Estimates, from a fitted model

For each compound: ML-estimated elastic stiffness c_44 [GPa]; ML-estimated volume per atom [Å³ per atom]; ML-estimated polycrystalline Young's modulus [gigapascals]
TiNbMo 48 16.87 152
Gd5Sn3 (P63/mcm, no. 193) 34 29.0 88
LuCo2B2C 60 10.46 217
Tl2Zn3Te6 17 30.7 39.3
Y3Rh2 21 23.2 58
LaSb3Br12 8.0 34.8 17.8
Co2Re 150 11.96 360
Yb2Pt5O13 65 11.59 174
Li3CeGaSb2As 29 22.4 68
KCl0.74Br0.26 6.1 32.3 22.2
Cu0.9977Ir0.0023 77 11.74 128
LiCdF3 (Pm-3m, no. 221) 23 11.96 74
ZrIr12 220 14.66 483
Zr6Al3N11 130 11.61 301
Si4Ru (R-3m, no. 166) 100 14.79 231
Zn2In 19 18.39 54